Estimates for ideal, clean interfaces

compound, theory, remark, interfacial work of separation [J/m²]
AlInAs2 (100) [zincblende (110)] on a cesium fluoride (100) substrate, estimated r2SCAN+rVV10, -, 0.26
dititanium nitride (210) on a La10Si8O3 (10-10) substrate, estimated r2SCAN+rVV10, -, 2.62
P4132 Ta3Al2C(100) on Fd-3m YNi2(100), estimated r2SCAN+rVV10, -, 4.15
iron (110) on a rhodium (100) substrate, estimated r2SCAN+rVV10, -, 5.21
R-3m KDyS2(10-14) on C2/m BiSe2(100), estimated r2SCAN+rVV10, -, 0.56
magnesium tetraboride (101) on a Ca4As2O (001) substrate, estimated r2SCAN+rVV10, -, 1.74
dititanium carbide (110) on a zinc hexafluorostannate (01-12) substrate, estimated r2SCAN+rVV10, this method failed a lab check: work of separation, 3.82
Fm-3m PrH2(111) on Cmcm AgCuS(100), estimated r2SCAN+rVV10, this method failed a lab check: work of separation, 1.52
ScRh3 (100) on an aluminum diboride (10-11) substrate, estimated r2SCAN+rVV10, -, 4.89
niobium arsenide (101) on a barium selenide (100) substrate, estimated r2SCAN+rVV10, this method failed a lab check: work of separation, 0.84
cerium (001) deposited on SrO-terminated cubic perovskite-type strontium titanate (001), estimated r2SCAN+rVV10, this method failed a lab check: a work of adhesion's change between two substrates, 1.33
silicon diselenide (100) on a RbLuO2 (0001) substrate, estimated r2SCAN+rVV10, -, 0.17
cobalt aluminide (100) on a scandium monogermanide (001) substrate, estimated r2SCAN+rVV10, -, 4.45
erbium antimonide (100) on a ruthenium aluminide (111) substrate, estimated r2SCAN+rVV10, -, 2.93
TiTc (100) on a pentamolybdenum trisilicide (100) substrate, estimated r2SCAN+rVV10, -, 5.24
P63/mcm Zr5Si3(0001) on P6/mmm ThNi2(0001), estimated r2SCAN+rVV10, -, 4.27
HfW2 (110) on a cubic zirconia (110) substrate, estimated r2SCAN+rVV10, this method failed a lab check: work of separation, 2.86
boron arsenide (110) on a lanthanum oxyfluoride (100) substrate, estimated r2SCAN+rVV10, -, 0.52
cubic zinc sulfide (100) on a Bi2OS2 (001) substrate, estimated r2SCAN+rVV10, -, 0.55
Nb3B2 (100) on a Ta2AlC (0001) substrate, estimated r2SCAN+rVV10, -, 5.22
Fm-3m Al(110) on P6/mmm YB2(11-20), estimated r2SCAN+rVV10, -, 2.97
Fm-3m Fe3Al(111) on P63/mmc MnTe(0001), estimated r2SCAN+rVV10, this method failed a lab check: work of separation, 1.63
I4/mcm Nb5Si3(100) on P63/mmc Pt2B(0001), estimated r2SCAN+rVV10, -, 4.33
R3m Ga3PO7(11-20) on Fm-3m BaSe(100), estimated r2SCAN+rVV10, -, 1.67